# Learned estimates of DFT results for known or invented materials (not first-principles results)

When trigonal LaLiZnP2 [P3m1] is calculated with ML-G0W0 with spin-orbit coupling, the estimated energy gap is 1.2 eV.

We ran ML-HSE06 on Fe21Co28B3Pd [P6422] and found that its estimated energy gap is 0.0 eV.

When orthorhombic Sc2S3 (scandium(III) sulfide) [Fddd] is calculated with ML-HSE06, the estimated energy gap is 2.0 eV.

When monoclinic C5H8N4S3 [P2_1] is calculated with ML-HSE06, the estimated energy gap is 3.4 eV.